Estimated by a model fitted to DFT

sapphire (aluminium oxide), yttrium-for-aluminum substitution adjacent to a sodium-for-aluminum substitution by ML-DFT-HSE06 => binding energy Eb (energy cost of separating the pair) for (Na_Al-Y_Al)⁻¹ formed from Na_Al⁻¹ + Y_Al⁰ 0.41 eV
bixbyite scandium(III) oxide, rhenium–vacancy pair moving on the scandium sublattice, q = -2 by estimated DFT-r2SCAN => migration barrier 3.3 eV